Machine-learning estimates, not calculations

* baddeleyite-type hafnium oxide, In atom occupying a Hf lattice site next to interstitial Mn: ML-predicted HSE binding energy (positive if they attract) (In_Hf(-1) + Mn_i(+2) → In_Hf–Mn_i(+1)) 0.84 eV